Estimates from a network trained on simulations (not simulated directly):

Calculations on glassy Zn26.4Hf10.5Mg4Ga3.1O56 with ML-r2SCAN (remark: a learned potential made the glass) yield a static dielectric constant ε0 of 15. With ML-r2SCAN, we obtain for amorphous Zr49Ti19Co18Y14 oxide (remark: a learned potential made the glass) a static dielectric constant ε0 of 22. Calculations on amorphous Si66B24Al10 oxide with ML-r2SCAN (remark: a learned potential made the glass) yield a static dielectric constant ε0 of 3.9. With ML-r2SCAN, we obtain for amorphous Al42La22Si21Zr15 oxide (remark: a learned potential made the glass) a static dielectric constant ε0 of 13. Calculations on glassy Sr24.6Bi8.3Zr5.3Al5.7O56.1 with ML-r2SCAN (remark: a learned potential made the glass) yield a static dielectric constant ε0 of 15. Calculations on amorphous Zn39In38Ga13Cu10 oxide with ML-r2SCAN (remark: a learned potential made the glass) yield a static dielectric constant ε0 of 14. With ML-r2SCAN, we obtain for amorphous Si46B38Al16 oxynitride with 44% N (remark: a learned potential made the glass) a static dielectric constant ε0 of 5.7. Calculations on glassy Ti28.7La4.2Ba1.7O65.4 with ML-r2SCAN (remark: a learned potential made the glass) yield a static dielectric constant ε0 of 29. With ML-r2SCAN, we obtain for glassy Si21.5Sr11.1Ge4.4O63 (remark: a learned potential made the glass) a static dielectric constant ε0 of 7.3. With ML-r2SCAN, we obtain for glassy In22.4W6.3Sn6.3O65 (remark: a learned potential made the glass) a static dielectric constant ε0 of 16. With ML-r2SCAN, we obtain for glassy Ge24.2Hf12.7B2.8O25.4N35 (remark: a learned potential made the glass) a static dielectric constant ε0 of 15. With ML-r2SCAN, we obtain for amorphous Hf46Al40Y14 oxide (remark: a learned potential made the glass) a static dielectric constant ε0 of 15. Calculations on amorphous Si62C38 oxynitride with 42% N with ML-r2SCAN (remark: a learned potential made the glass) yield a static dielectric constant ε0 of 5.7. Calculations on glassy Ga14.7Zn9.8W7.2In6O62.3 with ML-r2SCAN (remark: a learned potential made the glass) yield a static dielectric constant ε0 of 13. Calculations on amorphous Al51Hf42Sc7 oxynitride with 39% N with ML-r2SCAN (remark: a learned potential made the glass) yield a static dielectric constant ε0 of 16. With ML-r2SCAN, we obtain for glassy Ti16.1La14.2Sr8.1O61.6 (remark: a learned potential made the glass) a static dielectric constant ε0 of 21. Calculations on glassy Mg38.4Ti6.9Hf3.9O32N18.8 with ML-r2SCAN (remark: a learned potential made the glass) yield a static dielectric constant ε0 of 14. With ML-r2SCAN, we obtain for amorphous Te66Al26Ni8 oxide (remark: a learned potential made the glass) a static dielectric constant ε0 of 15. With ML-r2SCAN, we obtain for glassy Hf15Ti10.1Al5.2La4.5O65 (remark: a learned potential made the glass) a static dielectric constant ε0 of 20. With ML-r2SCAN, we obtain for glassy Hf24Si8.3Zr7.1O24.2N36.4 (remark: a learned potential made the glass) a static dielectric constant ε0 of 22. With ML-r2SCAN, we obtain for glassy Hf19.8La8.3Sc7.9O64 (remark: a learned potential made the glass) a static dielectric constant ε0 of 21. With ML-r2SCAN, we obtain for glassy Sn22.3Si6.7Zn6.4O64.5 (remark: a learned potential made the glass) a static dielectric constant ε0 of 12. With ML-r2SCAN, we obtain for amorphous Ni96Hf4 oxide (remark: a learned potential made the glass) a static dielectric constant ε0 of 13. With ML-r2SCAN, we obtain for amorphous Hf65Si35 oxynitride with 80% N (remark: a learned potential made the glass) a static dielectric constant ε0 of 19. With ML-r2SCAN, we obtain for glassy zirconium-iron-hydrogen (33 at.% Zr, 29 at.% Fe and 38 at.% H, density 2.492 g/cm³) (remark: a learned potential made the glass) a static dielectric constant ε0 of 17. Calculations on glassy Ta21.9Ga9.4O68.8 with ML-r2SCAN (remark: a learned potential made the glass) yield a static dielectric constant ε0 of 15. Calculations on amorphous Ni56Si26Al18 oxide with ML-r2SCAN (remark: a learned potential made the glass) yield a static dielectric constant ε0 of 9. With ML-r2SCAN, we obtain for glassy Zr21.4Hf7.9Al6.4Ge4O28.3N31.9 (remark: a learned potential made the glass) a static dielectric constant ε0 of 24. With ML-r2SCAN, we obtain for amorphous Sn40In32Mg28 oxide (remark: a learned potential made the glass) a static dielectric constant ε0 of 14. Calculations on glassy La12.2Nb10.9Ta9O67.9 with ML-r2SCAN (remark: a learned potential made the glass) yield a static dielectric constant ε0 of 21. Calculations on amorphous N12Sb13Se75 with ML-r2SCAN (remark: a learned potential made the glass) yield a static dielectric constant ε0 of 14. With ML-r2SCAN, we obtain for glassy Zr28.1Zn11.5O45.9N14.5 (remark: a learned potential made the glass) a static dielectric constant ε0 of 24.